# Neural-network predictions for known or invented materials

crystal; symmetry; case; functional; formation energy [eV]
Ba3O2; I41md, no. 109; neutral missing oxygen atom, O-rich conditions; ML-r2SCAN+rVV10; 6.40
Cu7GeZn4; P-1, no. 2; neutral missing copper atom, Cu-rich conditions; ML-r2SCAN; 0.25
CaHfLi2N4Zr; P3m1, no. 156; neutral missing nitrogen atom, N-rich conditions; ML-r2SCAN; 3.71
Ca3Pt2Ge3; Cmcm; neutral Pt vacancy, Pt-rich; ML-r2SCAN; 2.48
Ga3N6Na5Nb6Os; P-62m, no. 189; neutral missing nitrogen atom, N-rich conditions; ML-r2SCAN; 3.73
Mo2P9Al; P4/mmm; neutral Al vacancy, Al-rich; ML-r2SCAN; 2.11
Ni2O8PdSi2; Cm, no. 8; neutral missing oxygen atom, O-rich conditions; ML-r2SCAN+U; 1.84
NOZr4; I41md, no. 109; neutral missing nitrogen atom, N-rich conditions; ML-r2SCAN; 4.02
IrLaNi4; Cmmm, no. 65; neutral missing nickel atom, Ni-rich conditions; ML-r2SCAN; 1.07
La4N2S3; Pnnm, no. 58; neutral missing lanthanum atom, La-rich conditions; ML-r2SCAN; 7.13
BeInN3Si; Cc, no. 9; neutral missing silicon atom, Si-rich conditions; ML-r2SCAN; 9.55
Ga3Hf2Sc; Imm2, no. 44; neutral missing hafnium atom, Hf-rich conditions; ML-r2SCAN; 2.79
Ir2RuTe6; C2/m, no. 12; neutral missing tellurium atom, Te-rich conditions; ML-r2SCAN; 2.77
Ag12Bi6H2MgO17; P1, no. 1; neutral missing hydrogen atom, H-rich conditions; ML-r2SCAN; 1.66
Ba5In2Sb; I4/mcm, no. 140; neutral missing barium atom, Ba-rich conditions; ML-r2SCAN; 1.32
B2KO6Ta; R-3, no. 148; neutral missing oxygen atom, O-rich conditions; ML-r2SCAN; 6.37
HfPd9Sb2; P4/mmm, no. 123; neutral missing antimony atom, Sb-rich conditions; ML-r2SCAN; 1.06
YNi2Ge2; I4/mmm; neutral Ni vacancy, Ni-rich; ML-r2SCAN; 0.91
CdCo3La5N10; I4/mmm, no. 139; neutral missing cobalt atom, Co-rich conditions; ML-r2SCAN; 1.55
N2OTiZr; P-3m1, no. 164; neutral missing nitrogen atom, N-rich conditions; ML-r2SCAN; 2.21
Rb2ThSi3O9; P63/m; neutral Rb vacancy, Rb-rich; ML-r2SCAN; 5.69
NbNiO3; P21/c, no. 14; neutral missing nickel atom, Ni-rich conditions; ML-r2SCAN; 0.02
AgO7P2Sc; C2, no. 5; neutral missing oxygen atom, O-rich conditions; ML-r2SCAN; 4.19
As2Cd; I4122, no. 98; neutral missing cadmium atom, Cd-rich conditions; ML-r2SCAN; 2.15